an ML model of a learned potential gives glassy As<sub>0.15</sub>Te<sub>0.59</sub>S<sub>0.26</sub> a dens. of 4.94 g cm⁻³.
ML-r²SCAN gives the (103) facet of MoRu<sub>4</sub>V<sub>5</sub> in P4/mmm, No. 123 a work function of 4.29 eV.